Formula	Symmetry	Theory	Imaginary dielectric function ε_2 (interband only) at 1.25 eV
GdCd₃	P6₃/mmc	ML-r2SCAN	29.5
Sc2NbCrC3	Cmcm	ML-r2SCAN	21.5
Hf₄NiRh	I422	ML-r2SCAN	39.3
Zr₂Pd₆P₃	P6̄2m	ML-r2SCAN	29.5
PrCr	Pnma	ML-r2SCAN	31.7
P₂RhIrMg₄	Amm2	ML-r2SCAN	16.4
Hf₂ZrInO	P4/mmm	ML-r2SCAN	23.4
SrPtGa	P63/mmc	ML-r2SCAN	9.9
Y₄CuAg₃	P4/mmm	ML-r2SCAN	11.1
Hf4CP2N	P-3m1	ML-r2SCAN	20.3
YCoP₂Si	P4/mmm	ML-r2SCAN	22.8
Hf₃NbIrRu₂	Pc	ML-r2SCAN	32.0